Surrogate-model predictions

polar orthorhombic HfO2, Ni at an interstitial site paired with a vacancy left by a missing Hf atom at nearest-neighbour distance by ML-estimated HSE06 (remark: shallow levels aren't counted) -> energy of the -2/-3 transition above the valence band top 3.49 eV